A fitted model's guesses for materials that may not exist (not calculations)

amorphous arsenic-tellurium (34 at.% As and 66 at.% Te) | ML-r2SCAN+D3 (remark: a learned potential made the glass) | E_form: 0.12 eV per atom
CaPbCu2SnTe4 [F222] | ML-hybrid DFT (HSE06) | predicted energy gap: 0.71 eV
Ta0.6Al0.4O2.1 deposited on 1L MoTe2 | ML-r2SCAN with hybrid band edges (remark: a learned potential made the glass; this method failed a lab check) | Ec(Ta0.6Al0.4O2.1) - Ec(MoTe2): 0.85 eV
amorphous Hf0.8Ga0.2O1.9 on 4H-SiC | ML-r2SCAN with hybrid band edges (remark: a learned potential made the glass; this method failed a lab check) | Ec(Hf0.8Ga0.2O1.9) - Ec(4H-SiC): 0.74 eV
Tl3AsO3 [Cm] | ML-DFT (r2SCAN) | static εr: 20.8
Si8H12Cl2O4 [P21/c], point defect Vac_O | ML-DD-RSH-CAM (remark: further charges may be stable) | (0/-) defect level above the top of the valence band: 6.00 eV
Ba2LaPaO6 [P21/c] | ML-DFT (r2SCAN) | bulk modulus: 108 GPa
solid solution of chlorine in palladium at a temperature of 400 K | ML-DFT (r2SCAN) | Gibbs free energy of grain boundary segregation: -0.91 eV
amorphous chromium-tungsten-silicon alloy (70 at.% Cr, 8 at.% W and 22 at.% Si) | ML-DFT (r2SCAN) (remark: a learned potential made the glass) | mass density (ρ): 7.41 g/cm³
CuBi4GeS8 [F-43m], Cu_i diffusion, path: the easiest | ML-r2SCAN on a learned potential's paths | migration barrier: 0.34 eV
Sb(0001) on LiTaO3(10−10) (lithium niobate structure) | ML-r2SCAN+rVV10 with HSE06 band edges | barrier height ΦBn: 1.78 eV
Y2HfTi2Al2Ge2 [F-43m] | ML-r2SCAN+rVV10 | bulk modulus: 93 GPa